Values estimated by a neural network for possibly hypothetical materials (not simulated directly).

| crystal | symmetry | system | theory | migration energy barrier [eV] |
|---|---|---|---|---|
| Nd3Rh3Si | No. 12 | v_Rh migration, path: the easiest | ML-r2SCAN on a learned potential's paths | 1.4 |
| CrNiGe3 | No. 65 | Ge hopping between interstitial positions, path: the easiest | ML-r2SCAN on a learned potential's paths | 0.4 |
| ZrMnCuO5 | No. 2 | O hopping between interstitial positions, path: the easiest | ML-HSE06 on a learned potential's paths | 1.1 |
| MgBeSi2P4 | No. 5 | v_Mg migration, ion charge: 2, path: the easiest | ML-HSE06 on a learned potential's paths | 1.0 |
| Pb2ZrTiO6 | No. 107 | Pb hopping between interstitial positions, ion charge: 2, path: the easiest | ML-HSE06 on a learned potential's paths | 0.0 |
| Ba3Bi2O5S | P4/mmm | Ba migration by the interstitial mechanism, charge: 2, path: the easiest | ML-r2SCAN on a learned potential's paths | 0.6 |
| YbHgSn | No. 186 | Yb hopping between interstitial positions, path: the easiest | ML-r2SCAN on a learned potential's paths | 1.0 |
| In2BeSiTeSe3 | No. 8 | v_In migration, ion charge: 1, path: the easiest | ML-HSE06 on a learned potential's paths | 0.6 |
| AlGa2Ag3Sn3Te3Se6 | Cm | Ag migration by the interstitial mechanism, charge: 1, path: the easiest | ML-r2SCAN+rVV10 on a learned potential's paths | 0.2 |
| Pr3GeO5(PO4) | P21/c | O migration by the vacancy mechanism, charge: -2, path: the easiest | ML-r2SCAN on a learned potential's paths | 0.6 |
| OsZrO4 | No. 115 | v_O migration, ion charge: -2, path: the easiest | ML-r2SCAN on a learned potential's paths | 1.1 |
| FeGe4 | No. 58 | v_Ge migration, path: the easiest | ML-r2SCAN on a learned potential's paths | 0.5 |
| La2AgPO2 | No. 12 | v_Ag migration, ion charge: 2, path: the easiest | ML-HSE06 on a learned potential's paths | 0.6 |
| Cr3Se2S2 | No. 176 | S hopping between interstitial positions, path: the easiest | ML-r2SCAN+rVV10 on a learned potential's paths | 0.6 |
| Ca3Mo3As4N2 | No. 120 | v_Ca migration, ion charge: 2, path: the easiest | ML-r2SCAN on a learned potential's paths | 1.2 |
| NiAs2S4 | No. 109 | v_Ni migration, ion charge: 2, path: the easiest | ML-r2SCAN+U on a learned potential's paths | 1.3 |
| Li3TaO4 | No. 217 | v_Li migration, ion charge: 1, path: the easiest | ML-r2SCAN on a learned potential's paths | 0.5 |
| LaAgNb2O7 | P4/mmm | Nb migration by the vacancy mechanism, charge: 2, path: the easiest | ML-r2SCAN on a learned potential's paths | 2.3 |
| Cu3Pt | Pm-3m | Cu migration by the interstitial mechanism, path: the easiest | ML-r2SCAN on a learned potential's paths | 0.2 |
| Ca2Si | No. 62 | Ca hopping between interstitial positions, path: the easiest | ML-r2SCAN on a learned potential's paths | 0.2 |
| KTi3Sb5 | No. 191 | Ti hopping between interstitial positions, path: the easiest | ML-r2SCAN+rVV10 on a learned potential's paths | 0.9 |
| Ga2SbP | P-4m2 | Ga migration by the vacancy mechanism, charge: 3, path: the easiest | ML-HSE06 on a learned potential's paths | 1.4 |
| Nb3W(PO4)6 | No. 146 | v_Nb migration, ion charge: 2, path: the easiest | ML-r2SCAN on a learned potential's paths | 2.6 |
| YGaIn | No. 189 | In hopping between interstitial positions, path: the easiest | ML-r2SCAN on a learned potential's paths | 0.3 |